Estimated by a model fitted to DFT

compound	space group	case	functional	remark	result
ordered crystalline indium gallium zinc oxide	-	vanadium interstitial migration, doubly positive	ML-hybrid DFT (HSE06)	-	migration barrier 1.13 eV
hafnium zirconate (HfZrO₄)	Pc, no. 7	C-Sr pair (CO–SrHf), atomically ordered alloy	ML-estimated hybrid DFT (HSE06)	shallow levels aren't counted	transition level above valence band (0/-1) 3.44 eV
cubic diamond (carbon)	-	Sn-Cr pair (Sn_C–Crᵢ)	ML-predicted hybrid DFT (HSE06)	shallow levels aren't counted	transition level above valence band (0/-1) 4.54 eV
zinc-blende GaAs	F-43m	B on Ga's site next to Mo on Ga's site	ML-estimated hybrid DFT (HSE06)	-	binding energy (positive if they attract) (B_Ga(0) + Mo_Ga(+1) → B_Ga–Mo_Ga(+1)) 0.05 eV
diamond-cubic germanium	-	N-C pair (N_Ge–Cᵢ)	estimated hybrid DFT (HSE06)	-	binding energy (positive if they attract) (N_Ge(0) + C_i(0) → N_Ge–C_i(0)) 2.71 eV
β-gallium sesquioxide	-	Fe-Fe pair (FeGa–FeGa)	surrogate hybrid DFT (HSE06)	-	binding energy (positive if they attract) (Fe_Ga(-1) + Fe_Ga(0) → Fe_Ga–Fe_Ga(-1)) 0.06 eV
Si2N2O	Cmc21	Sc on Si's site next to interstitial Si	estimated hybrid DFT (HSE06)	-	binding energy (positive if they attract) (Sc_Si(-1) + Si_i(+2) → Sc_Si–Si_i(+1)) 2.26 eV
ZrSiO4	I41/amd	Ga migration by the interstitial mechanism, zircon-type, charge +1	ML-estimated DFT (r2SCAN)	-	migration barrier 0.18 eV
magnesium monoxide (MgO)	Fm3̄m, no. 225	La-P pair (LaMg–PO)	ML-estimated hybrid DFT (HSE06)	shallow levels aren't counted	transition level above valence band (+2/+1) 1.86 eV
HfO2	Pca21	In on Hf's site next to P on Hf's site	estimated hybrid DFT (HSE06)	-	binding energy (positive if they attract) (In_Hf(+1) + P_Hf(+1) → In_Hf–P_Hf(+2)) 0.51 eV
beta-trisilicon tetranitride	-	Ge-Na pair (GeSi–NaSi)	ML-predicted hybrid DFT (HSE06)	-	binding energy (positive if they attract) (Ge_Si(0) + Na_Si(+1) → Ge_Si–Na_Si(+1)) 0.19 eV
2H-tungsten(IV) selenide	-	Fe-Fe pair (FeW–FeW)	estimated hybrid DFT (HSE06)	shallow levels aren't counted	transition level above valence band (0/-2) 1.1 eV